Machine-learning estimates, not calculations

Sc on Hf's site next to Ta on Hf's site in monoclinic HfO2 (P21/c) was studied in surrogate HSE (remark: shallow levels aren't counted), where its trap level E_t − E_v (0/+1) equals 0.34 eV.
The Ti_In-Si_Ga complex in CuAu-I ordered In0.5Ga0.5As (atomically ordered alloy) was studied in estimated HSE, where its complex binding energy (Si_Ga• + Ti_In• → (Si_Ga-Ti_In)••, positive if bound) equals -0.29 eV.
Within estimated HSE, the Zn_Ga-Ba_Ga complex in alpha-gallium mononitride is found to have a complex binding energy (Ba_Ga• + Zn_Ga′ → (Ba_Ga-Zn_Ga)×, positive if bound) of 0.86 eV.
The V_Zr-Cd_Hf complex in ordered Hf0.5Zr0.5O2 (Pc) (atomically ordered alloy) was studied in estimated HSE (remark: shallow levels aren't counted), where its acceptor ionization energy (-1/0) equals 1.23 eV.
Within ML-estimated HSE, the complex formed by a C-site vacancy and vanadium substituting for C in 4H-carborundum is found to have a complex binding energy (Fermi energy at the conduction band edge, positive if bound) of 2.06 eV.
Within surrogate HSE, the Si_Al-P_N complex in wurtzite aluminium nitride (P63mc) is found to have a complex binding energy (P_N• + Si_Al• → (P_N-Si_Al)••, positive if bound) of -0.33 eV.
Within estimated HSE, the Zn_Ge-Al_Ge complex in tetragonal germanium oxide is found to have a complex binding energy (Al_Ge′ + Zn_Ge• → (Al_Ge-Zn_Ge)×, positive if bound) of 0.73 eV.
Within estimated HSE, As on O's site next to Zr on Al's site in α-Al2O3 (R-3c) is found to have a complex binding energy (neutral pair from neutral constituents, positive if bound) of 3.63 eV.
Within ML-HSE, the Ta_Zr-Sr_Zr complex in monoclinic zirconium oxide (P21/c) (remark: shallow levels aren't counted) is found to have a trap level E_t − E_v (+1/+2) of 0.43 eV.
V_Mg-mediated La_Mg diffusion in rock-salt magnesium monoxide (Fm-3m) (1- charge state) was studied in estimated r²SCAN, where its migration barrier equals 3.1 eV.
W on In's site next to interstitial Li in bixbyite In2O3 (Ia-3) was studied in surrogate HSE, where its complex binding energy (Fermi level at the host's own trapped hole's level, positive if bound) equals -0.97 eV.
The Sn_Zn-S_O complex in wurtzite zinc monoxide (P63mc) was studied in estimated HSE (remark: shallow levels aren't counted), where its trap level E_t − E_v (+1/+2) equals 2.37 eV.
Within ML-predicted HSE, the V_O-Ca_Si complex in α-quartz silicon(IV) oxide (P3221) is found to have a complex binding energy (Ca_Si′′ + V_O× → (Ca_Si-V_O)′′, positive if bound) of 0.92 eV.
Within estimated HSE, P on C's site next to interstitial O in C (Fd-3m) (remark: shallow levels aren't counted) is found to have a trap level E_t − E_v (-1/+1) of 2.57 eV.
Within ML-predicted HSE, the Sr_La-C_La complex in A-type lanthanum(III) oxide is found to have a complex binding energy (neutral pair from neutral constituents, positive if bound) of 4.68 eV.
Within ML-HSE, the Na_i-Mo_Ga complex in gallium(III) antimonide-I (remark: shallow levels aren't counted) is found to have a trap level E_t − E_v (0/+1) of 0.37 eV.